HfAlAgS4 (Imma) by ML-DFT-r2SCAN => strongest infrared line 218 cm-1
UPb3O6 (C2/c) by ML-DFT-r2SCAN => strongest infrared line 479 cm-1
Bi2Pb3O9 (P63/m) by ML-DFT-r2SCAN => strongest infrared line 376 cm-1
Al2CdAg4Sn2S9 (Pc) by ML-DFT-r2SCAN => strongest infrared line 411 cm-1
BaAgN (P63/mmc) by ML-r2SCAN+rVV10 and r2SCAN => strongest infrared line 281 cm-1
SrFe2N4O14 (P-1) by ML-r2SCAN+U and HSE06 => strongest infrared line 1347 cm-1
Be4MgO5 (R3m) by ML-DFT-r2SCAN => strongest infrared line 642 cm-1
NbMnO3 (P-1) by ML-r2SCAN+U and HSE06 => strongest infrared line 463 cm-1
Cd2Ge2As3P (C2) by ML-DFT-r2SCAN => strongest infrared line 334 cm-1
Mg2BaS3 (P-3m1) by ML-r2SCAN+rVV10 and r2SCAN => strongest infrared line 203 cm-1
TmPTeS3 (C2/m) by ML-r2SCAN+rVV10 and PBEsol+U => strongest infrared line 507 cm-1
CrFeMn2O6 (P1) by ML-r2SCAN+U and HSE06 => strongest infrared line 467 cm-1
C24H19NO5S (P1) by ML-r2SCAN+rVV10 and r2SCAN => strongest infrared line 1649 cm-1
Ni2HgTe3 (Cc) by ML-r2SCAN+rVV10 and r2SCAN => strongest infrared line 203 cm-1
MgCd2V2O8 (P21/c) by ML-DFT-r2SCAN => strongest infrared line 781 cm-1
Al2Mg13O16 (C2/m) by ML-DFT-r2SCAN => strongest infrared line 406 cm-1
Sb3Cu3As2S8 (P1) by ML-DFT-r2SCAN => strongest infrared line 286 cm-1
AlSn2YSr2O7 (Ima2) by ML-r2SCAN+U and HSE06 => strongest infrared line 602 cm-1
Nb4CaSr2O8Te (P21/m) by ML-r2SCAN and HSE06 => strongest infrared line 506 cm-1
CoZrBa2O5 (P21) by ML-r2SCAN+U => strongest infrared line 312 cm-1
AgGaSe2 (I-42d) by ML-r2SCAN+rVV10 and r2SCAN => strongest infrared line 246 cm-1
GaSr2AgS4 (P63/mmc) by ML-DFT-r2SCAN => strongest infrared line 229 cm-1
Ba3B2N4 (Pm-3m) by ML-DFT-r2SCAN => strongest infrared line 1806 cm-1
La2CaSr5O8F2 (Fmm2) by ML-DFT-r2SCAN => strongest infrared line 228 cm-1